Learned estimates of DFT results

ML-r2SCAN + spin-orbit coupling run on Ho(OH)2Cl (P2_1/m) finished: spin splitting Δ_CB = 0 meV
ML-r2SCAN + spin-orbit coupling run on ScAuF6 (P4_12_12) finished: spin splitting Δ_CB = 1 meV
ML-r2SCAN + spin-orbit coupling run on Mg2PbO4 (Imma) finished: spin splitting Δ_CB = 0 meV
ML-r2SCAN + spin-orbit coupling run on Sr6Ca9Al6Sb2P14 (C2/m) finished: spin splitting Δ_CB = 0 meV